// Hg2TiF2(SeO3)2: ML-estimated band gap energy is 3.60 eV
In the case of PdSi2, the room-temperature ML-estimated Debye temperature is 332 K.
ML-estimated band gap energy [Cs2SnCl5.38Br0.62] = 4.25 eV
The room-temperature ML-estimated heat of formation for TlAg2Te2 is approximately -0.16 eV/atom.
We note that K2Gd3Co3Bi2O13 has an ML-estimated bulk modulus B of 116 GPa.
Using GeTe0.54Se0.46? Its ML-estimated band gap is 0.22 electron volts.
Na2ZnO2's room-temperature ML-estimated ΔH_f is -1.60 eV/atom.
Property summary for Ti3Co2N3Cl7: ML-estimated bulk modulus, 29.0 GPa.
The ML-estimated C44 of MnTiV takes the value 51 GPa.
The material of interest, Hf11S10, has an ML-estimated formation enthalpy of -1.62 eV/atom.
Te2RuC2 (RT): ML-estimated coefficient of linear thermal expansion = 17 10⁻⁶/K
Na5ZrAs3's room-temperature ML-estimated volume per atom is 24 Å^3.